Estimates, from a fitted model

Columns: ML-estimated total thermal conductivity [W/(m K)]; ML-estimated formation enthalpy [eV/atom]
CaPdSb, 22.3 -0.96
Cu$_{3}$BiS$_{4}$, 1.79 -0.29
Cu3NbS3.33Se0.67, 2.86 -0.69
TmNiGa, 15.0 -0.66
Li$_{2}$SnBr$_{4}$Cl$_{2}$, 0.79 -1.36
MgO$_{2}$, 14.5 -2.08
MnCoPt, 35.3 -0.30
Os$_{0.03}$Fe$_{0.97}$As, 3.94 -0.23